Surrogate-model predictions

Crystal & Method & Remark & W_sep [J/m^2] \\
\hline
R-3m B13C2(01-15) on P63/mmc Ti(10-10) & surrogate r2SCAN+rVV10 & - & 6.19 \\
tetragonal Mo5Ge3(110) on cubic GaSb(110) & surrogate r2SCAN+rVV10 & this method failed a lab check: work of separation & 2.15 \\
P-3m1 Ni2In3(10-10) on F-43m AlSb(111)B & surrogate r2SCAN+rVV10 & this method failed a lab check: work of separation & 1.77 \\
MAX-phase Ti2GaN(0001) on rock-salt KF(100) & surrogate r2SCAN+rVV10 & this method failed a lab check: work of separation & 0.34 \\
rhombohedral NaNO3(0001) on paraelectric BaAl2O4(0001) & surrogate r2SCAN+rVV10 & - & 0.63 \\
tetragonal Ta3B2(110) on cubic RhSi(111) & surrogate r2SCAN+rVV10 & - & 4.77 \\
Pm-3m LaPb3(100) on Fm-3m Yb(100) & surrogate r2SCAN+rVV10 & - & 1.74 \\
cubic LaPb3(100) on cubic CsHgF3(100) & surrogate r2SCAN+rVV10 & this method failed a lab check: work of separation & 2.98 \\
monoclinic Sr2Ru3O10(100) on zircon-type NbBO4(100) & surrogate r2SCAN+rVV10 & this method failed a lab check: work of separation & 0.83 \\
CrB-type TaB(001) on trigonal SiTe2(01-11) & surrogate r2SCAN+rVV10 & - & 2.64 \\
P4/mmm PdHg(110) on R-3c Fe2O3(0001) & surrogate r2SCAN+rVV10 & this method failed a lab check: work of separation & 1.32 \\
hexagonal Mg(0001) on L12 VRh3(100) & surrogate r2SCAN+rVV10 & - & 3.51 \\
R-3m CdCl2(0001) on I4/mmm Ca4P2O(101) & surrogate r2SCAN+rVV10 & - & 0.38 \\
PdCoO2(01−12) covered by RuAl(110) & surrogate r2SCAN+rVV10 & this method has passed no lab check, and failed one on pairs that react & 2.81 \\
cubic MgSe(100) on rhombohedral SrCN2(01-12) & surrogate r2SCAN+rVV10 & - & 0.8 \\
Cmcm YGe3(021) on R-3m Th3N4(01-15) & surrogate r2SCAN+rVV10 & this method failed a lab check: work of separation & 1.45 \\